Crystal; Space group; Functional; γ_surf [J/m²]
BeFe₁₂Si₃Ni₂₀(115) surface; P4/mmm, no. 123; ML-DFT (r2SCAN); 2.21
CaYAlO₄(111) surface; Pnma, no. 62; ML-DFT (r2SCAN); 1.40